1. Sr₂PdO₃(001) [Immm] on a SrGeO₃(10-1) [C2/c] substrate: ML-r2SCAN+rVV10 with HSE06 band edges conduction-band edge of Sr₂PdO₃ above that of SrGeO₃ 0.00 eV